Surrogate-model predictions for materials that may not exist (not first-principles results)

crystal	functional	remark	Young's modulus [GPa]
amorphous W83Pt12Al5	ML-DFT (r2SCAN)	a learned potential made the glass; the modulus is about 15% above a fully relaxed glass's	215